However they are worded, all statements below give machine-learned estimates of the named method's results, not calculations or measurements. Some random noise has been added.

Modelling W5Si3-type Mo5Si3(101) coated with NiAl(110), with 0.56 ML of S at the boundary (remark: this method has passed no lab check, and failed one on pairs that react) with ML-predicted r2SCAN+rVV10, one finds that the work of separation after relaxation is 1.4 J/m2.
The predicted work of separation after relaxation for NiAl(110) on Mo2C(111) (ζ-Fe2N structure) with 6.1 C atoms per square nanometre between them (remark: this method has passed no lab check, and failed one on pairs that react), using ML-predicted r2SCAN+rVV10, is about 2.9 J/m².
If ML-predicted r2SCAN is used for NiAl(110) on rutile-type MgF2(110) with Ti at a dose of 5.1e14 cm^-2 where the two meet (remark: not checked against measurements), the resulting relaxed separation work (lower of the values for leaving the impurity on the film or on the substrate) is 0.94 J/m².
Question: For Cu(001) bonded to RuB2(110) (ruthenium diboride structure) with 5.7 Cl atoms per square nanometre in between (remark: this method has passed no lab check, and failed one on pairs that react), what is the relaxed work of separation (cost per unit area of detaching the film, with the impurity on the more favourable face) in ML-predicted r2SCAN+rVV10? Answer: 0.8 J/m2.
Turning to a film of CuPd(110) on fluorite-type PbF2(111) with 11.6 atoms/nm² of Ti at the interface (remark: not checked against measurements), the ML-predicted r2SCAN relaxed interfacial work of separation amounts to 2.1 J/m2.
With ML-predicted r2SCAN+rVV10, the relaxed interfacial work of separation for LaOBr(001) (matlockite structure) covered first with 3.5e14 atoms/cm² of Cl and then with Ag(111) (remark: this method failed a lab check: a work of adhesion's change between two substrates) is about 0.4 J/m².
Question: For SiC(10-10) (4H structure) covered first with a sheet density of 1.3e15 H atoms per cm² and then with Rh(001) (remark: not checked against measurements), what is the work of separation after relaxation in ML-predicted r2SCAN? Answer: 1.3 J/m2.
Applied to a film of Ni(001) on Al2O3(11-20) (corundum structure) with a sheet density of 9.8e14 F atoms per cm² at the interface (remark: this method failed a lab check: a work of adhesion's change between two substrates), ML-predicted r2SCAN+rVV10 gives the film-substrate work of separation (including relaxation, with the impurity remaining on the surface where it is more stable) as 2.23 J/m².
With the ML-predicted r2SCAN functional, the relaxed work of separation (cost per unit area of detaching the film, with the impurity on the more favourable face) for a layer of Pt(001) on a substrate of matlockite-type BiOCl(001) with 2.6e14 atoms/cm² of Cl sandwiched between them (remark: not checked against measurements) works out to 0.0 J/m².
Based on ML-predicted r2SCAN+rVV10, the relaxed separation work (lower of the values for leaving the impurity on the film or on the substrate) for La2SiO5(-101) (X1 oxyorthosilicate structure) coated with CuPd(110), with Cl at 6.9 atoms per nm² at the boundary (remark: this method failed a lab check: a work of adhesion's change between two substrates) is estimated at 0.79 J/m2.
In this work, the relaxed separation work for fluorite-type SrF2(110) covered first with a sheet density of 1.2e15 Cl atoms per cm² and then with Cu(111) (remark: this method failed a lab check: a work of adhesion's change between two substrates) at the ML-predicted r2SCAN+rVV10 level is 0.6 J/m2.
In the case of Pt(001) deposited over F at 10.5 atoms per nm² on Hf-ended orthorhombic perovskite-type SrHfO3(010) (remark: not checked against measurements), the relaxed work of separation (impurity left on the energetically preferred surface) from ML-predicted r2SCAN is 1.47 J/m².
The predicted work of adhesion (energy per area to part the interface into relaxed surfaces, leaving the impurity where the energy is lower) for the Ti(0001)/HfC(001) (rock salt structure) junction incorporating 5.6e14 N atoms per square centimetre (remark: this method has passed no lab check, and failed one on pairs that react), using ML-predicted r2SCAN+rVV10, is 2.83 J/m2.
The relaxed work of separation (impurity left on the energetically preferred surface) for PtCoO2(01-12) (delafossite structure) coated with Ni(111), with an amount of S equivalent to 0.23 ML at the boundary (remark: not checked against measurements), according to ML-predicted r2SCAN, is 0.7 J/m2.
The ML-predicted r2SCAN relaxed adhesion energy (work per area to split the interface, minimized over which surface keeps the impurity) for W(110) on polar orthorhombic hafnia-type HfO2(210) with a sheet density of 9.6e14 H atoms per cm² where the two meet (remark: not checked against measurements) is 0.9 J/m2.
